Estimates, from a fitted model

For each compound: ML-estimated Debye temperature [K]; ML-estimated shear modulus G [GPa]; ML-estimated bulk modulus [GPa]; ML-estimated heat conductivity [W/(m K)]
Mg₂In₄Sb₂Se₁₁ = 195 17 33.3 0.78
Pd₀.₄Au₀.₆ (#225) = 207 39 175 180
SrPtSb = 210 29 69 17
Ca0.5Ba0.5Ni1.97As2 = 248 32 63 15
Li0.26Na0.74 = 180 2.4 7.6 90
NdCrSn₃ = 197 34 67 3.8
B₆Mo₂Pt₂₁ = 256 77 266 17
Ag2CeCu2 = 205 24 84 22